V3Cr3Si2 in R32, (01-15) surface by ML-r2SCAN meta-GGA → work function 4.14 eV
MnNiGe in Pnma, Ni–Mn exchange defect, charge: 0 by ML-r2SCAN meta-GGA → energy to exchange two nearby atoms 1.04 eV
face-centered tetragonal In, Mg as a dilute alloying solute by ML-r2SCAN meta-GGA → heat of solution from its element -0.02 eV
Na3Np3ZrS8 in R-3m, interstitial Cu by an ML model of the study of a defect (r2SCAN+rVV10, against HSE06's band edges) (remark: further charges may be stable) → defect's formation energy in mid-gap, under the growth that favours it 0.36 eV
In3Mo2S7 in P-6 by ML-r2SCAN meta-GGA → bulk modulus 26.9 GPa
Cu2Sc2Sn4O13 in P21/m by ML-r2SCAN and HSE06 → electronic permittivity 4.04
ScAlAs7Pd12 in R-3m by ML-r2SCAN meta-GGA → plasma frequency 3.11 eV
ordered In4AgI6.5Cl0.5 in Fmmm by ML-r2SCAN+rVV10 → mean electron effective mass 0.42 m_e